Estimates from a network trained on simulations for possibly hypothetical materials (not calculations).

Formula; Functional; Remark; Predicted band gap energy by the Tauc method [eV]
amorphous Si58La29Al13 oxide; ML-r2SCAN with HSE06's shift; "a learned potential made the glass; this method failed a lab check"; 6.5
amorphous Ga81Ta19 oxide; ML-r2SCAN with HSE06's shift; "a learned potential made the glass; this method failed a lab check"; 4.3
a-B2O3–P2O5–SiO2 (61.8 mol% B2O3, 20 mol% P2O5, 18.2 mol% SiO2); ML-r2SCAN with HSE06's shift; "a learned potential made the glass; this method failed a lab check"; 7.7
amorphous Ti84Ta16 oxide; ML-r2SCAN with HSE06's shift; "a learned potential made the glass; this method failed a lab check"; 4.1
a-As52Se48 (at.%); ML-r2SCAN with HSE06's shift; "a learned potential made the glass; this method failed a lab check"; 1.4
amorphous N62Al22La16 oxide; ML-r2SCAN with HSE06's shift; "a learned potential made the glass; this method failed a lab check"; 4.7
amorphous La65Sr20Nb15 oxide; ML-r2SCAN with HSE06's shift; "a learned potential made the glass; this method failed a lab check"; 4.6
amorphous Ga88Y12 oxide; ML-r2SCAN with HSE06's shift; "a learned potential made the glass; this method failed a lab check"; 3.6
a-TeO2–Nb2O5–GeO2–Al2O3 (74.3 mol% TeO2, 11.4 mol% Nb2O5, 11.4 mol% GeO2, 2.9 mol% Al2O3); ML-r2SCAN with HSE06's shift; "a learned potential made the glass; this method failed a lab check"; 3.7
a-Si0.68Ge0.32O0.65N0.9; ML-r2SCAN with HSE06's shift; "a learned potential made the glass; this method failed a lab check"; 4.2
amorphous Ag27Sb28Si10S35; ML-r2SCAN with HSE06's shift; "a learned potential made the glass; this method failed a lab check"; 0.7
a-Al2O3–TiO2 (42.9 mol% Al2O3, 57.1 mol% TiO2); ML-r2SCAN with HSE06's shift; "a learned potential made the glass; this method failed a lab check"; 4.2
amorphous Si57P43 oxide; ML-r2SCAN with HSE06's shift; "a learned potential made the glass; this method failed a lab check"; 7.7
amorphous La61Sr32Ta7 oxide; ML-r2SCAN with HSE06's shift; "a learned potential made the glass; this method failed a lab check"; 4.7
amorphous Al34Si34La32 oxide; ML-r2SCAN with HSE06's shift; "a learned potential made the glass; this method failed a lab check"; 6.3
amorphous Sb30Ge34S20Te16; ML-r2SCAN with HSE06's shift; "a learned potential made the glass; this method failed a lab check"; 0.4
a-Ge17Si31S52 (at.%); ML-r2SCAN with HSE06's shift; "a learned potential made the glass; this method failed a lab check"; 1.8
a-Si0.9B0.1O1.44N0.34; ML-r2SCAN with HSE06's shift; "a learned potential made the glass; this method failed a lab check"; 5.9
a-TeO2–Al2O3 (78 mol% TeO2, 22 mol% Al2O3); ML-r2SCAN with HSE06's shift; "a learned potential made the glass; this method failed a lab check"; 3.8
amorphous Zr49Si35Ge16 oxynitride with 50% N; ML-r2SCAN with HSE06's shift; "a learned potential made the glass; this method failed a lab check"; 3.5
a-Hf0.52Al0.34Ba0.14O0.83N0.58; ML-r2SCAN with HSE06's shift; "a learned potential made the glass; this method failed a lab check"; 3.6
a-Ge22Si17Te61 (at.%); ML-r2SCAN with HSE06's shift; "a learned potential made the glass; this method failed a lab check"; 0.7
a-HfO2–ZrO2–SiO2 (73 mol% HfO2, 19 mol% ZrO2, 8 mol% SiO2); ML-r2SCAN with HSE06's shift; "a learned potential made the glass; this method failed a lab check"; 5.4
a-P0.39La0.37Hf0.24O1.41N0.4; ML-r2SCAN with HSE06's shift; "a learned potential made the glass; this method failed a lab check"; 4.5